# Neural-network predictions for possibly hypothetical materials

According to ML-r2SCAN+rVV10, Sb(0001) in contact with Ti2N(101) (remark: this method failed a lab check) has a work of separation of 1.94 J/m².
At the ML-DFT-r2SCAN level, AuGaNb [P4/nmm] shows an estimated E_gap of 0.00 eV.
At the ML-r2SCAN+rVV10 level, the Mo(100)/WSi2(001) interface, fit 2 (remark: this method failed a lab check) shows a work of separation of 5.62 J/m².
According to ML-r2SCAN with hybrid band edges, the interface between amorphous Ta0.8Lu0.2O2.3 and WSe2 monolayer (remark: a learned potential made the glass; this method failed a lab check) has an electron tunneling barrier of 0.56 eV.
According to ML-DFT-r2SCAN, a-SiO2/(Sc,Li)O_x/a-HfO2 (interlayer with Sc:Li = 50:50 and 10.9×10¹⁴ cations cm⁻²) (remark: a learned potential made the glass; this method failed a lab check; the HfO2 is largely crystalline) has a V_th shift of -0.585 V.
According to ML-HSE06+SOC, the junction between ZnxCd1−xSe (x = 0.6875) and AlxGa1−xAs (x = 0.25) on MgS0.4375Se0.5625(001) (remark: this method failed a lab check) has a conduction band offset (second layer relative to the first layer) of 0.26 eV.
At the ML-DFT-r2SCAN level, HfIn on an amorphous SiO2 substrate (remark: a learned potential made the glass) shows an unrelaxed work of adhesion of 0.46 J/m².
At the ML-DFT-HSE06 level, GaLa2O6Sc [P-1] (remark: without LO-TO splitting) shows a highest Γ-point phonon frequency of 705 cm⁻¹.
At the ML-DFT-r2SCAN level, HfNi2Si2 deposited on Si(001), with Ga segregation shows an interfacial energy per unit area (γ_int) of 1.25 J/m².
At the ML-r2SCAN+rVV10 level, Ba2NiO3SbSc [P4/nmm] shows a shear modulus of elasticity of 42.8 GPa.
According to ML-DFT-r2SCAN, HfZrNb2Cr3Ge6 [R-3m] has an intrinsic resistivity at 300 K of 108 micro-ohm cm.
At the ML-r2SCAN+rVV10 level, AgAlAuSiTe4 [I-4] shows a shear modulus of elasticity of 15.0 GPa.
According to ML-DFT-r2SCAN, Na8Th3ZrSe12 [C2] has a shear modulus of elasticity of 19.9 GPa.
At the ML-DFT-r2SCAN level, the (001) surface of Ag2Cr2SnS6 [C2/m] shows an E_vac − E_VBM of 4.36 eV.
At the ML-DFT-r2SCAN level, O7Rb2Se2 [C2/c] shows an estimated E_gap of 4.12 eV.
According to ML-DFT-r2SCAN, O3SnTi [Pnma] (300 K) has a lattice thermal conductivity without isotope scattering of 2.30 W/(m K).
According to ML-r2SCAN+U, Mg3(AsO4)2 [P21/c] has an effective mass of electrons of 0.46 m0.
According to ML-r2SCANh, Ba3Al2CdPtWO12 [P1] has a formation energy from the elements of -2.56 eV atom⁻¹.
At the ML-DFT-r2SCAN level, Al and Zn on each other's sites in Zn2Pt6Al [Fmmm] (charge: 0) shows a defect formation energy E_form of a closely spaced antisite pair of 0.01 eV.
According to an ML model of the study of a defect (r2SCAN+rVV10, against HSE06's band edges), a tellurium-for-selenium substitution (TeSe) in CdMg2S2Se [Cmc21] (remark: further charges may be stable) has an energy of formation of the defect with the Fermi energy at the gap centre, in the growth limit that favours it of 0.25 eV.
At the ML-r2SCAN+rVV10 level, Ta2NTeS [P3m1] shows a bulk modulus K of 73 GPa.
At the ML-DFT-r2SCAN level, InN5Sc4 [P3m1] shows an intrinsic resistivity at 300 K of 47 micro-ohm cm.
According to ML-DFT-r2SCAN, Al2Au2BaGa [Cmcm] has an ω_p of 3.23 eV.
According to ML-DFT-r2SCAN, the (001) face of BiCdCl6Na [P21] has an E_vac − E_VBM of 7.89 eV.